Surrogate-model predictions

{"compound": "wurtzite GaN", "space_group": "P63mc", "system": "Fe on Ga's site next to interstitial Mn", "method": "estimated hybrid DFT (HSE06)", "remark": "shallow levels aren't counted", "(3+/2+) triple donor level below the conduction band [eV]": 3.04}
{"compound": "CuAu-I ordered InGaAs2", "system": "Ta-Co pair (Ta(Ga)–Co(i)), ordered alloy structure", "method": "ML-estimated hybrid DFT (HSE06)", "remark": "shallow levels aren't counted", "(2+/+) double donor level below the conduction band [eV]": 0.41}